A fitted model's guesses for materials that may not exist (not simulated directly):

| crystal | symmetry | system | method | work function [eV] |
|---|---|---|---|---|
| BaPtGe | P-6m2 | (11-22) surface | ML-r²SCAN | 3.1 |
| LiTa2O4 (010) surface | Pnnm, #58 | - | ML-r²SCAN | 2.5 |
| Zr2CZn (10-10) surface | P63/mmc, #194 | - | ML-PBEsol | 3.3 |
| Zn2AuAl (001) surface | P4/nmm, #129 | - | ML-r²SCAN | 4.3 |
| Ce2Pt3 (131) surface | Cmce, #64 | - | ML-r²SCAN | 3.2 |
| NbIr6Al5 (100) surface | Immm, #71 | - | ML-r²SCAN | 4.9 |
| FeCo2Pd3 (111) surface | Cmmm, #65 | - | ML-r²SCAN | 4.5 |
| TiV5P6 (30-1) surface | C2/m, #12 | - | ML-r²SCAN | 4.6 |